Estimated by a model fitted to DFT

formula & functional & work of separation [J/m²] \\
\hline
cubic K$_{2}$SnCl$_{6}$(100)/cubic Y$_{2}$Ti$_{2}$O$_{7}$(100) interface & estimated r2SCAN+rVV10 & 0.9 \\
P3221 SiO2(10-10) on I-42d CdSnAs2(110) & estimated r2SCAN+rVV10 & 1.4 \\
cubic Mg$_{2}$Sn(111)/TiSi2-type RuAl$_{2}$(001) interface & estimated r2SCAN+rVV10 & 1.6 \\
hexagonal SrAgP(10$\bar{1}$2)/trigonal ZrS$_{2}$(0001) interface & estimated r2SCAN+rVV10 & 0.9 \\